Properties predicted by machine learning for materials that may not exist:

formula & theory & remark & result \\
\hline
AlGaN (43.75% Al)–Mg$_{0.25}$Cd$_{0.125}$Zn$_{0.625}$O heterointerface on a (0001) GaN substrate & ML-HSE06 with spin–orbit coupling & this method failed a lab check & CBO (Mg$_{0.25}$Cd$_{0.125}$Zn$_{0.625}$O − Al$_{0.4375}$Ga$_{0.5625}$N) -0.90 eV \\
GaAs–In$_{0.6875}$Ga$_{0.3125}$As$_{0.5}$P$_{0.5}$ heterointerface on a (001) GaP substrate & ML-HSE06 with spin–orbit coupling & this method failed a lab check & CBO (In$_{0.6875}$Ga$_{0.3125}$As$_{0.5}$P$_{0.5}$ − GaAs) -0.41 eV \\
AlAsSb (62.5% Sb)–In$_{0.875}$Al$_{0.125}$As$_{0.4375}$P$_{0.5625}$ heterointerface on a (001) InP substrate & ML-HSE06 with spin–orbit coupling & this method failed a lab check & CBO (In$_{0.875}$Al$_{0.125}$As$_{0.4375}$P$_{0.5625}$ − AlAs$_{0.375}$Sb$_{0.625}$) -0.65 eV \\
CdSe–MgSe heterointerface on a (110) InP substrate & ML-HSE06 with spin–orbit coupling & this method failed a lab check & CBO (MgSe − CdSe) 1.25 eV \\
AlAsSb (37.5% Sb)–InAsP (75% P) heterointerface on a (001) In$_{0.6875}$Al$_{0.3125}$As substrate & ML-HSE06 with spin–orbit coupling & this method failed a lab check & CBO (InAs$_{0.25}$P$_{0.75}$ − AlAs$_{0.625}$Sb$_{0.375}$) -0.64 eV \\
InGaAs (81.25% In)–AlGaSb (25% Al) heterointerface on a (001) AlAs$_{0.875}$Sb$_{0.125}$ substrate & ML-HSE06 with spin–orbit coupling & this method failed a lab check & CBO (Al$_{0.25}$Ga$_{0.75}$Sb − In$_{0.8125}$Ga$_{0.1875}$As) 0.83 eV \\
AlAsSb (56.25% Sb)–InAlAs (50% In) heterointerface on a (001) InP substrate & ML-HSE06 with spin–orbit coupling & this method failed a lab check & CBO (In$_{0.5}$Al$_{0.5}$As − AlAs$_{0.4375}$Sb$_{0.5625}$) -0.40 eV \\
In$_{0.6875}$Ga$_{0.3125}$As$_{0.5625}$P$_{0.4375}$–InAlP (81.25% In) heterointerface on a (001) AlSb substrate & ML-HSE06 with spin–orbit coupling & this method failed a lab check & CBO (In$_{0.8125}$Al$_{0.1875}$P − In$_{0.6875}$Ga$_{0.3125}$As$_{0.5625}$P$_{0.4375}$) 0.46 eV \\
InGaAs (25% In)–InAlAs (87.5% In) heterointerface on a (110) InP substrate & ML-HSE06 with spin–orbit coupling & this method failed a lab check & CBO (In$_{0.875}$Al$_{0.125}$As − In$_{0.25}$Ga$_{0.75}$As) 0.12 eV \\
AlAsSb (37.5% Sb)–In$_{0.125}$Al$_{0.4375}$Ga$_{0.4375}$As heterointerface on a (001) InP substrate & ML-HSE06 with spin–orbit coupling & this method failed a lab check & CBO (In$_{0.125}$Al$_{0.4375}$Ga$_{0.4375}$As − AlAs$_{0.625}$Sb$_{0.375}$) -0.23 eV \\
In0.3125Ga0.6875As/Zn0.5625Cd0.4375Se on InP(110) & ML-HSE06 with spin–orbit coupling & this method failed a lab check & CBO (Zn$_{0.5625}$Cd$_{0.4375}$Se − In$_{0.3125}$Ga$_{0.6875}$As) 0.27 eV \\
InAsP (75% P)–In$_{0.375}$Al$_{0.625}$As$_{0.875}$Sb$_{0.125}$ heterointerface on a (001) Al$_{0.25}$Ga$_{0.75}$Sb substrate & ML-HSE06 with spin–orbit coupling & this method failed a lab check & CBO (In$_{0.375}$Al$_{0.625}$As$_{0.875}$Sb$_{0.125}$ − InAs$_{0.25}$P$_{0.75}$) 0.41 eV \\